Read every value below as a machine-learned estimate of what the stated method would give, not as a calculation or measurement. Some random noise has been added.

With exchange and correlation described by ML-estimated DFT-HSE06, the defect binding energy (pair and separate parts all uncharged, positive means bound) for the first-neighbour pair formed by hydrogen on the Mo sublattice and the iron adatom in 1L-MoTe₂ is 2.8 eV.
Going by ML-estimated DFT-HSE06, the pairing energy (> 0 is attractive) for neutral pair from neutral constituents for a vacancy–fluorine defect pair (V<sub>Ge</sub>–F<sub>i</sub>) in rutile GeO<sub>2</sub> (P4<sub>2</sub>/mnm) should be about 4.72 eV.
Modelling a complex of S on the As site and Ti on the Ga site (S<sub>As</sub>–Ti<sub>Ga</sub>) in zinc-blende gallium arsenide (F-43m) with ML-estimated DFT-HSE06, one finds that the pair binding energy (neutral pair from neutral constituents, positive means attraction) is 0.5 eV.
In the ML-estimated DFT-HSE06 description of the P-La pair (P_{N}–La_{B}) in h-BN (#194), the binding energy (positive if they attract) (between neutral defects) is 1.29 eV.
If ML-estimated DFT-HSE06 is used for Cu_i-O_i in B3 aluminum arsenide, the resulting binding energy for neutral pair from neutral constituents (positive = bound) is 1.1 eV.
The ML-estimated DFT-HSE06 number for the E$_b$ (positive if bound) for neutral defects of Se replacing C paired with Co replacing Si (Se$_\text{C}$–Co$_\text{Si}$) in 4H-SiC is about 3.6 eV.
ML-estimated DFT-HSE06 predicts the association energy for neutral pair from neutral constituents (positive = bound) for W_i-Zn_i in zinc blende gallium arsenide (F-43m) to be 1.0 eV.
The table lists the ML-estimated DFT-HSE06 association energy (neutral defects, energy released on pairing) for a nearest-neighbor Ni_i–Sc_i pair in zinc-blende GaAs (No. 216) as 1.04 eV.
Within ML-estimated DFT-HSE06, the E_b (positive means attraction) for neutral pair from neutral constituents for interstitial B next to interstitial Ru in 4H-SiC (P63mc) comes to 1.9 eV.
According to ML-estimated DFT-HSE06, the binding energy (positive if they attract) (between neutral defects) for Ga on Ti's site next to interstitial Co in tetragonal SrTiO3 (I4/mcm) equals about 3.07 eV.
In this work, the pair binding energy for neutral defects (> 0 is attractive) for the S_{N}–Co_{i} center in h-boron nitride at the ML-estimated DFT-HSE06 level is 2.05 eV.
In the case of Na_{Zr}-C_{O} in monoclinic zirconium(IV) oxide (P2_1/c), the binding energy E_b (neutral defects, positive if bound) from ML-estimated DFT-HSE06 is 4.36 eV.
The ML-estimated DFT-HSE06 number for the pairing energy (neutral defects, positive = bound) of the F_{i}–Cr_{i} center in cubic indium oxide is about 3.97 eV.
The predicted binding energy Eb (neutral defects, positive = bound) for As on Ga's site next to interstitial Ni in β-Ga2O3 (C2/m), using ML-estimated DFT-HSE06, is 1.2 eV.
Method: ML-estimated DFT-HSE06; property: binding energy (positive if they attract) (between neutral defects); structure: the copper–niobium complex (Cu_Sn–Nb_i) in α-SnO; value: 1.30 eV.
For a system consisting of the Au–Sb complex (AuGa–SbAs) in zinc-blende GaAs (F-43m), the ML-estimated DFT-HSE06 binding energy (energy released on pairing) for neutral defects is 0.2 eV.
